Estimates from a network trained on simulations for possibly hypothetical materials:

Within ML-r2SCAN, hexagonal Sc3Co2AlSi3 (P-62m, no. 189) is found to have a plasma energy ħω_p of 2.44 eV.